Rough figures, taken from calculations and perturbed at random

β-Ga₂O₃ in C2/m, #12, N-Ti pair (N_O–Ti_Ga) by approximate HSE06 (remark: N_O–Ti_Ga(+5) may not be converged; N_O–Ti_Ga(+4) may not be converged; the host may rearrange around N_O–Ti_Ga(+5)) → transition level above valence band (+5/+4) 0.33 eV
monoclinic HfO2 in P21/c, Sc on Hf's site next to interstitial Cu by approximate HSE06 → transition level above valence band (+2/+1) 0.9 eV
monoclinic ZrO₂ in P2₁/c, #14, Sr-vacancy pair (Sr_Zr–Vac_O) by approximate HSE06 (remark: the host may rearrange around Sr_Zr–v_O(+2)) → transition level above valence band (+2/0) 1.09 eV
alpha-quartz SiO₂ in P3₂21, #154, F-F pair (Fᵢ–Fᵢ) by approximate HSE06 (remark: the host may rearrange around F_i–F_i(0)) → transition level above valence band (0/-2) 3.59 eV
h-BN, C-vacancy pair (C_N–Vac_N) by approximate HSE06 (remark: C_N–v_N(-1) has rearranged away from the named sites; at or just beyond a band edge in HSE06) → transition level above valence band (-1/-2) 5.51 eV
zinc-blende AlAs in F-43m, #216, vacancy-vacancy pair (Vac_Al–Vac_As) by approximate HSE06 → transition level above valence band (0/-2) 1.26 eV
Si-I, Au-Ge pair (Au_Si–Ge_Si) by approximate HSE06 (remark: at or just beyond a band edge in HSE06) → transition level above valence band (-1/-2) 1.45 eV
α-Al2O3 in R-3c, Ca on Al's site next to N on O's site by approximate HSE06 (remark: Ca_Al–N_O(+4) can rearrange into a lower defect; Ca_Al–N_O(+4) may not be converged; the host may rearrange around Ca_Al–N_O(+2); the host may rearrange around Ca_Al–N_O(+4)) → transition level above valence band (+4/+2) -0.16 eV
rhombohedral LaAlO₃ in R-3c, #167, Sr-H pair (Sr_La–Hᵢ) by approximate HSE06 → transition level above valence band (+1/0) 0.11 eV
2H-WSe2 in P63/mmc, N on Se's site next to a vacancy of Se by approximate HSE06 → transition level above valence band (0/-1) 1.47 eV
ordered Hf₀.₅Zr₀.₅O₂ in Pc, #7, N-vacancy pair (N_O–Vac_O), ordered alloy structure by approximate HSE06 (remark: a level of N_O–v_O may be missing) → transition level above valence band (-2/-3) 5.08 eV
anatase TiO₂ in I4₁/amd, #141, Ti-site Mg by approximate HSE06 → transition level above valence band (0/-2) 0.75 eV